Predictions of a model fitted to DFT for possibly hypothetical materials (not calculations).

Formula & Symmetry & Case & Functional & Remark & Result \\
\hline
amorphous In65Al26Zr9 oxide & - & - & ML-r2SCAN+rVV10 & a learned potential made the glass & mass per unit volume 5.91 g/cm3 \\
cubic CdSe(110)/SrPd2(100) interface & - & - & ML-r2SCAN+rVV10 & this method failed a lab check & ideal work of separation 1.55 J m-2 \\
Cs2AlHF4(201) & P4/mmm & - & ML-r²SCAN & - & surface energy γ 0.24 J m-2 \\
Li3Ca2Cl8 & P2/c & - & ML-HSE06, on the structure from r2SCAN+U+rVV10 & - & ion-clamped dielectric constant from the HSE06 hybrid functional 3.01 \\
Ba2LaSbO6 & C2/m & - & ML-HSE & - & predicted bandgap energy 5.64 eV \\
In2CuSn2(310) & P4/mbm & - & ML-r²SCAN & - & surface energy γ 0.39 J m-2 \\
Si48Se29Ge12Te11 glass & - & - & ML-r2SCAN+rVV10 & a learned potential made the glass & mass per unit volume 3.70 g/cm3 \\
RbCdCrF6 & Imma & - & ML-r2SCAN+U and HSE06 & - & static k value 7.3 \\
Ac5La3Gd5Dy3O24 & I-43m & - & ML-r2SCAN+U & - & K0 128 GPa \\
Mg4B6O12S & I4/mmm & - & ML-r²SCAN & - & static k value 7.4 \\
W7MoSe16 & P-6m2 & H_i & ML-HSE & further charges may be stable & (+/0) CTL above the VBM 1.16 eV \\
La(SeO3)F & P21/m & - & ML-r²SCAN & without LO-TO splitting & highest phonon wavenumber at q = 0 (without LO–TO splitting) 854 1/cm \\
AgAlSiTe4 & R3c & - & ML-r²SCAN & - & static k value 9.6 \\
HgSO4 & Cmcm & (112) surface, from the bulk band edges & ML-HSE & - & IP 8.65 eV \\
Sr(001) on LiGaO2(010) (β-NaFeO2 structure) & - & - & ML-r2SCAN+rVV10 with HSE06 band edges & - & Schottky barrier Φn 0.63 eV \\
Zn2V2O7 & C2/m & - & ML-r²SCAN & without LO-TO splitting & highest phonon wavenumber at q = 0 (without LO–TO splitting) 956 1/cm \\